Ba4Al6O13 (I-43m) was studied in ML-r²SCAN, where its largest shear d equals 8.4 pC/N.